Surrogate-model predictions

- cubic GaAs, Ni-on-Ga substitution next to Mg occupying one Ga site: estimated HSE06 (remark: shallow levels aren't counted) 0/-1 charge-state transition energy above the VBM 0.1 eV
- diamond cubic Si (Fd-3m), H interstitial as a nearest neighbour of Mg occupying one Si site: ML-estimated HSE06 binding energy (positive if they attract) (between neutral defects) 2.03 eV
- monoclinic ZrO2, F on O's site next to interstitial O: estimated HSE06 fixed-charge binding energy (q = +1) 0.06 eV
- BN (P63/mmc), interstitial Pd atoms in charge state +2, hexagonal: estimated r2SCAN long-range migration barrier 0.48 eV
- zinc-blende InP (F-43m), H_i interstitial beside As replacing an In atom: ML-predicted HSE06 binding energy of the pair in charge state +1 1.25 eV
- wurtzite AlN, Ga substituting for N paired with a N_i interstitial: surrogate HSE06 binding energy of the neutral pair 2.37 eV
- m-HfO2, Na on Hf's site next to interstitial N: ML-predicted HSE06 (remark: shallow levels aren't counted) -2/-4 level, VBM-referenced 3.6 eV
- alpha-quartz SiO2 (P3221), interstitial F next to a Li_i interstitial: ML-HSE06 complex binding energy for total charge 0 1.49 eV